## amorphous Al63Ga20Sc17 oxide
ML-HSE06 results
remark: a learned potential made the glass
estimated Eg (with band tails): 5.01 eV